# ML estimates for real and hypothetical materials (not calculations)

[ML-r2SCAN with HSE06's shift] amorphous 86Nb2O5–14Sc2O3 (mol%) (remark: a learned potential made the glass; this method failed a lab check): predicted Tauc gap = 4.22 eV
[ML-r2SCAN with HSE06's shift] amorphous Ge25Si38Te37 (remark: a learned potential made the glass; this method failed a lab check): predicted Tauc gap = 0.71 eV
[ML-r2SCAN with HSE06's shift] amorphous Hf61B39 oxide (remark: a learned potential made the glass; this method failed a lab check): predicted Tauc gap = 5.78 eV
[ML-r2SCAN with HSE06's shift] amorphous 40.8Al2O3–39.4WO3–19.7SiO2 (mol%) (remark: a learned potential made the glass; this method failed a lab check): predicted Tauc gap = 4.41 eV
[ML-r2SCAN with HSE06's shift] amorphous 41.3WO3–28.6HfO2–24.3ZrO2–5.8Ta2O5 (mol%) (remark: a learned potential made the glass; this method failed a lab check): predicted Tauc gap = 4.21 eV
[ML-r2SCAN with HSE06's shift] amorphous 75.7SnO2–16.2SiO2–8.1In2O3 (mol%) (remark: a learned potential made the glass; this method failed a lab check): predicted Tauc gap = 2.52 eV
[ML-r2SCAN with HSE06's shift] amorphous Sb37Ta15Se43Te5 (remark: a learned potential made the glass; this method failed a lab check): predicted Tauc gap = 1.06 eV
[ML-r2SCAN with HSE06's shift] amorphous Mg36Se46O18 (remark: a learned potential made the glass; this method failed a lab check): predicted Tauc gap = 2.88 eV
[ML-r2SCAN with HSE06's shift] amorphous Si60B40 oxynitride with 12% N (remark: a learned potential made the glass; this method failed a lab check): predicted Tauc gap = 6.18 eV
[ML-r2SCAN with HSE06's shift] amorphous N60Nb40 oxynitride with 31% N (remark: a learned potential made the glass; this method failed a lab check): predicted Tauc gap = 3.39 eV
[ML-r2SCAN with HSE06's shift] amorphous Bi61S39 (remark: a learned potential made the glass; this method failed a lab check): predicted Tauc gap = 0.89 eV
[ML-r2SCAN with HSE06's shift] amorphous Ta18Al3Te53Se26 (remark: a learned potential made the glass; this method failed a lab check): predicted Tauc gap = 1.01 eV
[ML-r2SCAN with HSE06's shift] amorphous S57Si43 (remark: a learned potential made the glass; this method failed a lab check): predicted Tauc gap = 2.83 eV
[ML-r2SCAN with HSE06's shift] amorphous Zr14Se80S6 (remark: a learned potential made the glass; this method failed a lab check): predicted Tauc gap = 1.43 eV
[ML-r2SCAN with HSE06's shift] amorphous Ge4S49Te47 (remark: a learned potential made the glass; this method failed a lab check): predicted Tauc gap = 0.76 eV
[ML-r2SCAN with HSE06's shift] amorphous Ge22Sb16Si62 (remark: a learned potential made the glass; this method failed a lab check): predicted Tauc gap = 0.85 eV
[ML-r2SCAN with HSE06's shift] amorphous Bi0.42Ta0.32Al0.26O1.047N0.516 (remark: a learned potential made the glass; this method failed a lab check): predicted Tauc gap = 3.08 eV
[ML-r2SCAN with HSE06's shift] amorphous Ti60Ba25Nb15 oxide (remark: a learned potential made the glass; this method failed a lab check): predicted Tauc gap = 4.31 eV
[ML-r2SCAN with HSE06's shift] amorphous 56Ta2O5–44B2O3 (mol%) (remark: a learned potential made the glass; this method failed a lab check): predicted Tauc gap = 4.89 eV
[ML-r2SCAN with HSE06's shift] amorphous 65.6SiO2–25.1ZrO2–9.3Sc2O3 (mol%) (remark: a learned potential made the glass; this method failed a lab check): predicted Tauc gap = 5.82 eV
[ML-r2SCAN with HSE06's shift] amorphous Si9Ge5Se65Te21 (remark: a learned potential made the glass; this method failed a lab check): predicted Tauc gap = 1.16 eV
[ML-r2SCAN with HSE06's shift] amorphous 49.7SiO2–36.8TiO2–8.1Li2O–5.4HfO2 (mol%) (remark: a learned potential made the glass; this method failed a lab check): predicted Tauc gap = 4.56 eV
[ML-r2SCAN with HSE06's shift] amorphous 63Ta2O5–37Al2O3 (mol%) (remark: a learned potential made the glass; this method failed a lab check): predicted Tauc gap = 4.83 eV
[ML-r2SCAN with HSE06's shift] amorphous GeO1.042N0.639 (remark: a learned potential made the glass; this method failed a lab check): predicted Tauc gap = 3.39 eV